Learned estimates of DFT results for materials that may not exist (not first-principles results).

magnesium potassium phosphate [P21/c], P self-interstitial by ML-DD-RSH-CAM (remark: further charges may be stable) -> (+/0) charge transition level above the VBM 6.62 eV
Rb2Ge6O13 [C2/m] by ML-r²SCAN -> clamped-ion permittivity ε∞ computed with the r2SCAN functional 3.12
cubic cadmium sulfide (100) grown on orthorhombic strontium bismuth tantalate (100) by ML-r2SCAN+rVV10 with HSE06 band edges -> hole barrier from CdS into SrBi2Ta2O9 1.44 eV
CoRuSi4 [P2/m] by ML-r²SCAN -> bulk elastic modulus 188 GPa
C4H6ZnO5 [R-3m] by ML-HSE06 -> electronic dielectric constant 2.42
PtFe12Ga3 [P4/mmm] by ML-r²SCAN -> formation energy from the elements -0.10 eV atom⁻¹
SiGe covered by a-Hf0.7Ta0.3O2.15 by ML-r2SCAN with hybrid band edges (remark: a learned potential made the glass; this method failed a lab check) -> electron barrier from SiGe into Hf0.7Ta0.3O2.15 1.59 eV
Cs2OsBr6 [Fm-3m] by ML-r2SCAN+rVV10 -> average electron effective mass 5.9 m₀
calcium tungstate (001) (scheelite type) covered by indium(101) by ML-r2SCAN+rVV10 with HSE06 band edges -> n-type SBH 0.92 eV
Sr3RhAg2 [P4/mmm], (116) surface by ML-r²SCAN -> surface energy per unit area 0.60 J/m²
platinum ditelluride contact to monolayer hafnium disulfide by ML-r2SCAN+rVV10 -> unrelaxed interfacial cleavage energy 0.27 J/m²
Sc5AsSe5 [C2/m], neutral vacancy on the Se sublattice, in the selenium-rich limit by ML-r2SCAN+rVV10 -> formation energy 4.41 eV